Machine-learning estimates for materials that may not exist (not first-principles results)

[ML-r2SCAN] PtPdMoV (#47): plasma frequency = 5.08 eV
[ML-r2SCAN+rVV10 with HSE06 band edges] CdZnTe2(001) [zincblende (100)]/cubic GeTe(100) junction: valence offset (film less substrate) = -0.52 eV
[ML-r2SCAN+rVV10] ordered PbSe1.5S0.5 (#2), (-111) face, from the bulk band edges: ionization potential = 4.99 eV
[ML-r2SCAN] topaz (Al2SiO4F2), single Al ↔ Si site swap, charge: 0: energy to exchange two nearby atoms = 1.70 eV
[ML-r2SCAN+U] Co2TeMoO8 (#164): formation energy = -1.32 eV per atom
[ML-r2SCAN] Rh20RuPd3La32 (#82): predicted band gap = 0.00 eV
[ML-PBEsol] IrSnAgS3 (#63), (010) face: work function = 4.37 eV
[ML-r2SCAN+rVV10] amorphous Mg51Zr45Ga4 oxide (remark: a learned potential made the glass): Young's modulus = 133 GPa
[ML-r2SCAN+rVV10] P4/nmm BiOI(001) on Fm-3m CaF2(110), fit 2 (remark: this method failed a lab check): work of separation = 0.22 J/m²
[ML-r2SCAN] PdFeSi2 (#2): formation energy = -0.33 eV per atom
[ML-HSE06] MgBaAsCl (#164): electronic permittivity = 5.00
[ML-RPBE] Rh8As (#139), (301) face: adsorption energy of O by RPBE = 0.60 eV